Estimates for ideal, clean interfaces

Formula; Method; Remark; Work of separation W_sep [J m-2]
trigonal Ta2N(10-10) on cubic Ag(111); surrogate r2SCAN+rVV10; -; 2.57
P-3m1 Ta2C(0001) on P63/mmc Cd(10-10); surrogate r2SCAN+rVV10; -; 3.33
Al(001)–NaTaO3(120) interface; surrogate r2SCAN+rVV10; this method failed a lab check: a work of adhesion's change between two substrates; 0.67
cubic Au(110) on cubic MgO(100); surrogate r2SCAN+rVV10; this method failed a lab check: work of separation; 0.81
orthorhombic Nb3B4(001) on orthorhombic Cu3PSe4(110); surrogate r2SCAN+rVV10; this method failed a lab check: work of separation; 2.65
orthorhombic Fe3C(010) on hexagonal Ru(10-11); surrogate r2SCAN+rVV10; -; 5.19
cubic BaNbO3(100) on monoclinic Al2O3(100); surrogate r2SCAN+rVV10; this method failed a lab check: work of separation; 1.89
hexagonal LaZn5(11-21) on tetragonal V3S(101); surrogate r2SCAN+rVV10; -; 2.97
rhombohedral Ba2NF(10-14) on cubic Cu3NbS4(100); surrogate r2SCAN+rVV10; -; 1.39
Pa-3 MgTe2(110) on Fm-3m SrF2(110); surrogate r2SCAN+rVV10; -; 0.49
cubic BeTe(110) on cubic BAs(110); surrogate r2SCAN+rVV10; -; 0.68
hexagonal Re(10-10) on trigonal CaMg2Sb2(0001); surrogate r2SCAN+rVV10; this method failed a lab check: work of separation; 1.96
cubic YPd3(111) on tetragonal BaHfN2(001); surrogate r2SCAN+rVV10; this method failed a lab check: work of separation; 1.15
tetragonal CuMnAs(100) on rhombohedral CrBr3(0001); surrogate r2SCAN+rVV10; this method failed a lab check: work of separation; 0.48
tetragonal Pd4Se(100) on monoclinic CuAl(10-1); surrogate r2SCAN+rVV10; -; 4.18
trigonal GaAsO4(0001) on trigonal AlPO4(0001); surrogate r2SCAN+rVV10; -; 2.32
cubic Ag(110) on cubic ScF3(110); surrogate r2SCAN+rVV10; this method failed a lab check: work of separation; 0.34
hexagonal Tm(0001) on tetragonal Mo3B2(100); surrogate r2SCAN+rVV10; -; 4.06
orthorhombic Cr3C(011) on cubic ZnS(100); surrogate r2SCAN+rVV10; this method failed a lab check: work of separation; 2.33
Ca(001)–CaMoO4(112) interface; surrogate r2SCAN+rVV10; this method failed a lab check: a work of adhesion's change between two substrates; 1.59
Al3Sc(111)–B-terminated ZrB2(0001) interface; surrogate r2SCAN+rVV10; this method has passed no lab check, and failed one on pairs that react; 3.94
Nb(110) on Mo-ended Mo3Si(001) (A15 structure); surrogate r2SCAN+rVV10; this method has passed no lab check, and failed one on pairs that react; 4.31
orthorhombic Pd3S(110) on tetragonal In(001); surrogate r2SCAN+rVV10; -; 2.65
cubic SrO(100) on tetragonal BaO2(110); surrogate r2SCAN+rVV10; -; 0.56
cubic YB12(111) on cubic ZrB12(111); surrogate r2SCAN+rVV10; -; 5.63
cubic Ta(110) on hexagonal WN(10-10); surrogate r2SCAN+rVV10; -; 4.09
TaN(10-10) [P-6m2] on trigonal Ti2O(0001); surrogate r2SCAN+rVV10; -; 4.69
monoclinic Pd7Se2(001) on cubic Cs2TeBr6(111); surrogate r2SCAN+rVV10; this method failed a lab check: work of separation; 0.51
orthorhombic NbB(010) on orthorhombic ScGe(111); surrogate r2SCAN+rVV10; -; 3.32
tetragonal Pd4S(110) on cubic Pt(110); surrogate r2SCAN+rVV10; -; 3.57
Ce(001) on PbWO4(001) (scheelite structure); surrogate r2SCAN+rVV10; this method failed a lab check: a work of adhesion's change between two substrates; 1.76
tetragonal In(001) on rhombohedral Ba3As2O8(01-12); surrogate r2SCAN+rVV10; this method failed a lab check: work of separation; 0.56